ML-r2SCAN meta-GGA predicts that CuNi/HfO₂ (remark: a learned potential made the glass) has an ideal work of separation with unrelaxed surfaces of 1.60 J/m².
ML-r2SCAN meta-GGA gives Os₃Al/HfO₂, with 4.5 O/nm² at the interface (remark: a learned potential made the glass) an ideal work of separation with unrelaxed surfaces of 3.03 J/m².
ML-r2SCAN meta-GGA predicts that crystalline Ta3Mo on amorphous ZrO2 (remark: a learned potential made the glass) has an ideal work of separation with unrelaxed surfaces of 3.52 J/m².
ML-r2SCAN meta-GGA predicts that SiIr/Al₂O₃ (remark: a learned potential made the glass) has an ideal work of separation with unrelaxed surfaces of 1.64 J/m².
ML-r2SCAN meta-GGA gives Mo₃Re/ZrO₂, with 4.5 O/nm² at the interface (remark: a learned potential made the glass) an ideal work of separation with unrelaxed surfaces of 3.24 J/m².
ML-r2SCAN meta-GGA gives Zr₃Mn/ZrO₂, with 2 O/nm² at the interface (remark: a learned potential made the glass) an ideal work of separation with unrelaxed surfaces of 4.05 J/m².
ML-r2SCAN meta-GGA gives In₃Re/HfO₂ (remark: a learned potential made the glass) an ideal work of separation with unrelaxed surfaces of 0.52 J/m².
ML-r2SCAN meta-GGA gives Re₃Ru/Al₂O₃, with 4.5 O/nm² at the interface (remark: a learned potential made the glass) an ideal work of separation with unrelaxed surfaces of 1.83 J/m².